zirconium (10-10)/1L WSSe (Se side down) by ML-r2SCAN+rVV10 -> rigid work of separation 1.44 J/m2
ruthenium dioxide (110)/1L gallium selenide by ML-r2SCAN+rVV10 -> rigid work of separation 0.35 J/m2
tin (100)/1L WSi2N4 by ML-r2SCAN+rVV10 -> rigid work of separation 0.33 J/m2
nickel (100)/1L tin monosulfide by ML-r2SCAN+rVV10 -> rigid work of separation 2.76 J/m2
monolayer PbI2 on Ir(111) by ML-r2SCAN+rVV10 -> rigid work of separation 0.45 J/m2
tantalum diselenide/1L zirconium nitride chloride by ML-r2SCAN+rVV10 -> rigid work of separation 0.23 J/m2
niobium carbide (100)/1L MoSi2N4 by ML-r2SCAN+rVV10 -> rigid work of separation 0.46 J/m2
rhodium (110)/1L α-In2Se3 (tetrahedral indium down) by ML-r2SCAN+rVV10 -> rigid work of separation 2.82 J/m2
iridium (111)/1L hafnium disulfide by ML-r2SCAN+rVV10 -> rigid work of separation 1.37 J/m2
rhodium (111)/1L WSSe (S side down) by ML-r2SCAN+rVV10 -> rigid work of separation 1.43 J/m2
indium (101)/1L WSi2N4 by ML-r2SCAN+rVV10 -> rigid work of separation 0.32 J/m2
AuIn2 (111)/1L WSSe (Se side down) by ML-r2SCAN+rVV10 -> rigid work of separation 0.39 J/m2
iridium ditelluride/1L bismuth oxybromide by ML-r2SCAN+rVV10 -> rigid work of separation 0.23 J/m2
magnesium (10-10)/1L tin disulfide by ML-r2SCAN+rVV10 -> rigid work of separation 7.20 J/m2
1T-TaS2/1L bismuth selenide by ML-r2SCAN+rVV10 -> rigid work of separation 0.27 J/m2
purple plague (111)/1L phosphorene by ML-r2SCAN+rVV10 -> rigid work of separation 1.03 J/m2
nickel disilicide (110)/1L gallium telluride by ML-r2SCAN+rVV10 -> rigid work of separation 0.34 J/m2
ruthenium (10-10)/1L zirconium trisulfide by ML-r2SCAN+rVV10 -> rigid work of separation 4.43 J/m2
monolayer BiOCl on Mg(0001) by ML-r2SCAN+rVV10 -> rigid work of separation 0.33 J/m2
copper (100)/1L molybdenum disulfide by ML-r2SCAN+rVV10 -> rigid work of separation 1.12 J/m2
rhodium (100)/1L hafnium disulfide by ML-r2SCAN+rVV10 -> rigid work of separation 2.02 J/m2
graphite/1L germanium selenide by ML-r2SCAN+rVV10 -> rigid work of separation 0.37 J/m2
gold (111)/1L antimonene by ML-r2SCAN+rVV10 -> rigid work of separation 0.95 J/m2
rhodium (111)/1L bismuth oxychloride by ML-r2SCAN+rVV10 -> rigid work of separation 0.57 J/m2